Typical ML-estimated mean atomic volume of K2ThSiW3O14: 12.74 Å³